Estimated by a model fitted to DFT

estimated r2SCAN+rVV10 run on Fm-3m NbC(100) on R-3 BaSnF6(01-12) (remark: this method failed a lab check: work of separation) finished: work of separation per unit area = 0.7 J/m²
estimated r2SCAN+rVV10 run on Sb2Se3(101) on an InGaP2(100) [zincblende (110)] substrate finished: work of separation per unit area = 0.7 J/m²